Surrogate-model predictions

formula  theory  remark  W_sep [J/m²]
R-3m NiCl2(0001) on Fm-3m CaF2(110)  ML-r2SCAN+rVV10  -  0.24
LaLuO3(100) with a Na(110) overlayer  ML-r2SCAN+rVV10  this method failed a lab check: work of separation  0.72
Cu(001) on a TiO2-terminated SrTiO3(001) substrate  ML-r2SCAN+rVV10  this method failed a lab check: a work of adhesion's change between two substrates  1.23
Nd2O3(0001) with a SrMg(111) overlayer  ML-r2SCAN+rVV10  this method failed a lab check: work of separation  1.05
Pm-3n V3Si(100) on Cmcm ZrSi(010)  ML-r2SCAN+rVV10  -  3.47
Pm-3m HfIr3(100) on P63/mcm Zr5Al3C(10-10)  ML-r2SCAN+rVV10  -  5.91
tetragonal HfO2(100) with a TaSe3(001) overlayer  ML-r2SCAN+rVV10  this method failed a lab check: work of separation  0.52
P-421m AgYTe2(001) on P4/mmm K2PtCl4(201)  ML-r2SCAN+rVV10  -  0.22
Fm-3m K2S(111) on P42/nmc HfO2(100)  ML-r2SCAN+rVV10  -  0.57
HfSe2(0001) with a SrMg2As2(0001) overlayer  ML-r2SCAN+rVV10  -  0.46
Pt2Si(100) with a Ti2InN(0001) overlayer  ML-r2SCAN+rVV10  -  4.82
ZrMo2O8(001) with a SiGe(110) overlayer  ML-r2SCAN+rVV10  -  0.95